Machine-learning estimates, not calculations

estimated r2SCAN+rVV10 predicts that rhombohedral RbLaS2(10-14)/tetragonal CdZnTe2(100) [zincblende (110)] has a work of separation of 0.45 J/m².
estimated r2SCAN+rVV10 gives rhombohedral Bi4Se3(0001)/hexagonal TaB2(10-11) a work of separation of 0.76 J/m².